Estimated by a model fitted to DFT

estimated HSE06 run on monoclinic HfO2 (P21/c), Be on Hf's site next to C on O's site (remark: shallow levels aren't counted) finished: transition level above valence band (0/-4) = 4 eV